Surrogate-model predictions

| compound | method | remark | work of separation [J/m²] |
|---|---|---|---|
| rhombohedral Ni3Se2(01-12) on top of hexagonal Ti3Se4(10-10) | ML-r2SCAN+rVV10 | - | 1.3 |
| cubic PbS(100) on top of orthorhombic OsP2(101) | ML-r2SCAN+rVV10 | - | 1.3 |
| cubic ScSe(100) on top of cubic ErMg(110) | ML-r2SCAN+rVV10 | - | 1.5 |
| cubic LiTl(110) on top of trigonal La2O3(0001) | ML-r2SCAN+rVV10 | this method failed a lab check: work of separation | 0.9 |
| hexagonal ZrTe(10-11) on top of trigonal ZrSe2(0001) | ML-r2SCAN+rVV10 | this method failed a lab check: work of separation | 1.3 |
| monoclinic LuTaO4(010) on top of monoclinic BaO2H2(001) | ML-r2SCAN+rVV10 | - | 0.9 |
| Ba(110) on a Ta-terminated Ta2AlC(0001) (211 MAX type) substrate | ML-r2SCAN+rVV10 | this method has passed no lab check, and failed one on pairs that react | 1.9 |
| Tl(0001) on a HfO2(001) (tetragonal zirconia structure) substrate | ML-r2SCAN+rVV10 | this method failed a lab check: a work of adhesion's change between two substrates | 0.5 |
| orthorhombic PtO2(100) on top of rhombohedral SmSI(0001) | ML-r2SCAN+rVV10 | - | 0.4 |
| orthorhombic V2C(111) on top of hexagonal ZrNi3(10-10) | ML-r2SCAN+rVV10 | - | 4.3 |
| CuPd(110) on a Ga2O3(100) (β-gallia structure) substrate | ML-r2SCAN+rVV10 | this method failed a lab check: a work of adhesion's change between two substrates | 1 |
| cubic BaSnO3(110) on top of tetragonal BiOBr(001) | ML-r2SCAN+rVV10 | - | 0.4 |
| Fd-3m Ti2C(100) on I4/mcm Ba3TiS5(001) | ML-r2SCAN+rVV10 | this method failed a lab check: work of separation | 1.4 |
| rhombohedral BiAlO3(11-20) on top of rhombohedral RbIO3(11-20) | ML-r2SCAN+rVV10 | - | 0.9 |
| P63/mmc Mg(0001) on Fm-3m VH2(111) | ML-r2SCAN+rVV10 | - | 1.6 |
| Pnma IrGe(001) on R-3m MgCN2(11-20) | ML-r2SCAN+rVV10 | this method failed a lab check: work of separation | 0.7 |
| cubic Ir(100) on top of orthorhombic Cs2Se3(010) | ML-r2SCAN+rVV10 | this method failed a lab check: work of separation | 1.8 |
| I4/mmm TiAl3(112) on Fm-3m Co(100) | ML-r2SCAN+rVV10 | - | 4 |
| 4H SiC(0001)B on top of hexagonal K3Sb(10-10) | ML-r2SCAN+rVV10 | - | 1.4 |
| tetragonal NbP(001) on top of rhombohedral MgCN2(01-12) | ML-r2SCAN+rVV10 | this method failed a lab check: work of separation | 1.7 |
| cubic NiSi2(111) on top of monoclinic MnPS3(001) | ML-r2SCAN+rVV10 | this method failed a lab check: work of separation | 0.3 |
| tetragonal CuAu(110) on top of cubic Mo3Ge(110) | ML-r2SCAN+rVV10 | - | 3.8 |
| triclinic Mg2V2O7(010) on top of trigonal SrMg2N2(10-11) | ML-r2SCAN+rVV10 | - | 0.9 |
| trigonal SrSb2O6(10-12) on top of tetragonal SrZnF4(001) | ML-r2SCAN+rVV10 | - | 1.2 |
| tetragonal IrO2(110) on top of cubic TmTl(111) | ML-r2SCAN+rVV10 | - | 4.2 |
| Fm-3m SrO(100) on Fm-3m Cs2PbCl6(110) | ML-r2SCAN+rVV10 | - | 0.6 |
| hexagonal Ti2GaN(0001) on top of cubic Yb(110) | ML-r2SCAN+rVV10 | - | 2.1 |
| orthorhombic SrN6(001) on top of rhombohedral CuGaO2(01-12) | ML-r2SCAN+rVV10 | - | 0.8 |
| P-3m1 MgCl2(0001) on P4/nmm BiOF(001) | ML-r2SCAN+rVV10 | - | 0.2 |
| Ni(111) on a MoO3(100) (molybdite type) substrate | ML-r2SCAN+rVV10 | this method failed a lab check: a work of adhesion's change between two substrates | 1.2 |
| Fd-3m LuRh2(110) on Pnma ZrPtGe(100) | ML-r2SCAN+rVV10 | - | 4.4 |
| Cmcm TiSi2(001) on P63mc CuI(10-10) | ML-r2SCAN+rVV10 | this method failed a lab check: work of separation | 1.1 |